* Cu9Si9Mo4Ru2 (Amm2): ML-DFT-r2SCAN minimum plasma energy ħω_p 1.51 eV
* HfPd9Al2 (P4/mmm): ML-DFT-r2SCAN imaginary dielectric function ε2(633 nm) 32.3
* triclinic Gd2Mo4O15 (P-1): ML-DFT-r2SCAN bulk modulus of elasticity 56 GPa
* Au3InSn2 (R-3m): ML-DFT-r2SCAN visible light transmission (VLT) through a 10 nm film 17.3 %